formula & theory & remark & formation energy [eV/atom] \\
\hline
amorphous Hf0.72Zr0.18Ta0.1O2.05 & ML-r2SCAN+rVV10 & a learned potential made the glass & -3.65 \\
amorphous Fe0.74B0.21P0.05 & ML-r2SCAN & a learned potential made the glass & -0.02 \\
amorphous Ni0.51Hf0.11Si0.29B0.09 & ML-r2SCAN & a learned potential made the glass & -0.44 \\
amorphous Ta0.93Mg0.07O2.395 & ML-r2SCAN+rVV10 & a learned potential made the glass & -3.03 \\
amorphous Sc0.51W0.42O0.07 (2.877 g/cc) & ML-r2SCAN+rVV10 & a learned potential made the glass & 0.05 \\
amorphous Hf48Te31Zr13Si8 oxide & ML-r2SCAN+rVV10 & a learned potential made the glass & -2.82 \\
amorphous Ga0.64In0.28Zn0.08O1.46 & ML-r2SCAN+rVV10 & a learned potential made the glass & -1.91 \\
amorphous Co0.52Fe0.35W0.13 & ML-r2SCAN & a learned potential made the glass & 0.17 \\